At the ML-r2SCAN level, Sc6Al9Os3Pd2 [#44] shows a characteristic Debye temperature Θ of 415 K.

At the ML-r2SCAN level, PtHf5Sn6S24 [#162] shows a characteristic Debye temperature Θ of 235 K.

At the ML-r2SCAN level, Sc2Pt6P5 [I4/mmm] shows a characteristic Debye temperature Θ of 229 K.

At the ML-r2SCAN+rVV10 level, ZrSi4SnH6C3O9 [#53] shows a characteristic Debye temperature Θ of 421 K.

At the ML-r2SCAN level, Cu7GaCo2 [I4/mmm] shows a characteristic Debye temperature Θ of 372 K.

According to ML-r2SCAN, lanthanum tetraboride [#127] has a characteristic Debye temperature Θ of 799 K.

According to ML-r2SCAN, Pr8SbBr4N3 [P-62m] has a characteristic Debye temperature Θ of 246 K.

According to ML-r2SCAN, ordered Sc2CSe0.5S0.5 [#187] has a characteristic Debye temperature Θ of 624 K.

At the ML-r2SCAN level, CeTh2B6C3 [C2/m] shows a characteristic Debye temperature Θ of 554 K.

According to ML-r2SCAN+rVV10, CaAg2 [Imma] has a characteristic Debye temperature Θ of 196 K.

According to ML-r2SCAN, Sc6YSn [#123] has a characteristic Debye temperature Θ of 332 K.

According to ML-r2SCAN, Cr12Cu4Pd3Pt8 [P-1] has a characteristic Debye temperature Θ of 352 K.